Estimates, from a fitted model

Columns: ML-estimated band gap [eV]; ML-estimated fusion temperature [K]; ML-estimated linear thermal expansion coefficient [ppm/°C]; ML-estimated formation enthalpy [eV atom⁻¹]
Ni0.96Fe0.04O (R-3m, No. 166): 3.7, 2082, 10.8, -1.27
K2BaGeS4: 3.8, 1306, 23.8, -1.49
Zn2SnSe4: 1.8, 1222, 10.0, -0.66
Na2TiTeS6: 1.6, 833, 23.7, -0.92
Pb2Bi1.84Sb0.16Se5: 0.44, 1005, 16.0, -0.40
AsRhSe: 1.0, 1601, 8.3, -0.67
NaDyCdSe3: 2.4, 1312, 15.2, -1.46
CsSnCl2.58Br0.42: 2.6, 648, 26.7, -1.58
K2LiTaSe4: 2.5, 980, 31.3, -1.23
EuZnAg2SnS5: 1.9, 1202, 10.5, -0.90
P2CoS5: 2.2, 870, 15.5, -0.42
Ba0.15Ca2.85AsBr3: 2.8, 1442, 19.0, -2.05
NaLaEuSe3: 2.1, 1536, 15.5, -2.07
As0.8N0.2: 1.1, 759, 16.1, 0.10
Tl6MnSe4 (P63mc): 0.9, 787, 18.3, -0.43
Gd2TiZn0.94Fe0.06O6: 3.0, 2002, 10.0, -3.28